Values estimated by a neural network for real and hypothetical materials (not simulated directly).

Ag<sub>2</sub>BaS<sub>2</sub> (0001) grown on SrPd<sub>2</sub> (110) by ML-r2SCAN+rVV10 → shortest distance across 2.51 Å